A machine-learned model estimated all of the following values to approximate the stated functional; they are not calculations or measurements. Some random noise has been added.

Property: best-site segregation energy; system: antimony on the Si sublattice at the interface of PdGa on Si(110) (remark: an idealized interface); ML-r²SCAN value: -1.0 eV.
The ML-HSE06 result for the complex binding energy for neutral pair from neutral constituents (isolated defects minus complex) of Ag on Si's site next to N on Si's site in diamond cubic Si (Fd-3m) is 2.3 eV.
Result for 1L-WS2 with the O_S substitutional defect sitting right next to the cobalt adatom, ML-HSE06 level, pair stabilization energy (energy saved by combining two neutral defects into a neutral complex): 0.7 eV.
We consider NiAl(110) deposited over manganese at a coverage of 3/4 ML on ZrSi(111) (remark: not checked against measurements), for which the ML-r²SCAN work of separation (relaxed, with the impurity staying on whichever surface gives the lower energy) is 3.58 J m⁻².
Result for the sodium interstitial at the interface of a-Dy0.6Hf0.4O1.7 on SiGe3(001) (remark: an idealized interface; a learned potential made the glass), ML-r²SCAN level, dopant segregation energy (positive if the dopant prefers the semiconductor interior to every interface site): -3.30 eV.
Our ML-HSE06 estimate of the E_bind (energy cost of separating the pair) for neutral defects for Bi on B's site next to Sb on N's site in BN (F-43m) is -1.23 eV.
